Pt5Al7 (I4mm) / ML-r²SCAN / stiffness coefficient c$_{33}$: 278 GPa
tetragonal samarium titanium manganese silicide Sm$_{7}$Ti$_{2}$Mn$_{7}$Si$_{8}$ (No. 129) / ML-r²SCAN / electrical resistivity times electron MFP: 48.9 ×10⁻¹⁶ Ω m²